Crystal  Space group  Functional  Remark  Predicted band gap [eV]
triclinic Sb2MnF14  No. 2  ML-HSE06 hybrid DFT  -  4.18
trigonal MoCdSeO6  No. 163  ML-HSE06 hybrid DFT  -  2.61
orthorhombic HfAgCsSe3  No. 63  an ML model of an optimally tuned hybrid with spin-orbit coupling  -  1.57
cubic BeCu3Te4  No. 215  ML-HSEsol  -  0.00
triclinic Hf3B2Ir2CO12  No. 2  ML-HSE06 hybrid DFT  -  2.41
orthorhombic Cu4O9As2  -  ML-HSE06 hybrid DFT  -  3.57
monoclinic ordered Hf0.5Zr0.5SnO3  No. 11  ML-HSE06 hybrid DFT  -  2.72
cubic K2SeBr6  No. 225  ML-HSE06 hybrid DFT  -  2.23
monoclinic PuThNa2Te4  No. 10  ML-HSE06 hybrid DFT  -  0.00
orthorhombic Ba2Pr2Cu2Ge3Pb3  No. 69  ML-HSE06 hybrid DFT  4f levels left out  0.00
monoclinic ordered Zr0.25Ti0.75O2  No. 4  ML-HSE06 hybrid DFT  -  4.15
trigonal LaNa2Cs3F9  No. 164  ML-HSE06 hybrid DFT  -  0.00
orthorhombic Sc2CaS4  No. 62  ML-HSE06 hybrid DFT  -  2.25
monoclinic CaLiICl2  No. 11  ML-HSE06 hybrid DFT  -  5.52
monoclinic Mn2TeO8  No. 14  ML-HSE06 hybrid DFT  -  2.15
monoclinic AuCoSe  No. 10  ML-HSE06 hybrid DFT  -  0.00